## Hf2Zn3Ga (R3, No. 146)
ML-r2SCAN results
K_0: 124 GPa

## K2Co(SeO4)2·2H2O (P-1)
ML-r2SCAN+U results
K_0: 34.2 GPa

## Ba3AgF7 (Cmcm, No. 63)
ML-r2SCAN results
CBM effective mass: 0.66 m_0

## CaLaO2(O2) (Cm)
ML-r2SCAN results
CBM effective mass: 4.0 m_0

## Ca8Ga4As2Se3S6 (P2, No. 3)
ML-r2SCAN and r2SCAN+rVV10 results
electronic contribution to the dielectric constant: 6.72

## ytterbium oxybromide (P4/nmm, No. 129)
ML-PBEsol+U results
remark: without LO-TO splitting
highest-frequency Γ mode without LO–TO splitting: 510 cm-1

## Rb3Ag2GaTe4 (P21/c)
ML-r2SCAN+rVV10 results
shear modulus: 8.7 GPa

## Au(111)/ZrSi(210) interface
ML-r2SCAN+rVV10 results
remark: this method failed a lab check
interfacial work of separation: 2.57 J/m2

## amorphous Sb31Ge4Se65
ML-r2SCAN results
remark: a learned potential made the glass
static relative permittivity ε_r: 23.1

## Nb(110)/single-layer SnS contact
ML-r2SCAN+rVV10 with HSE06 band edges results
remark: this method failed a lab check
n-type barrier height: 0.94 eV

## Rb2BiScS4 (P2/m, No. 10)
ML-r2SCAN+rVV10 results
CBM effective mass: 0.62 m_0

## CoAl(110)/YTaO4(−111) interface
ML-r2SCAN+rVV10 with HSE06 band edges results
n-type barrier height: 1.72 eV

## ordered Mg0.5Zn0.5Se0.5S0.5 (P3m1, No. 156)
ML-r2SCAN+rVV10 results
E_f: -1.22 eV/atom

## YCr7Te12 (P61), Te migration by the interstitial mechanism, path: the easiest
ML-HSE06 on a learned potential's paths results
migration energy barrier: 0.34 eV

## Ra4Mg3Al2SiSb8 (Cmc21, No. 36), K atom occupying a Ra lattice site
ML-HSE06 results
remark: further charges may be stable
trap level E_t − E_v (0/-1): 0.02 eV

## Y3O4Cl (Cmcm, No. 63), Cl antisite on the O site
ML-DD-RSH-CAM results
remark: further charges may be stable
trap level E_t − E_v (0/-1): 6.76 eV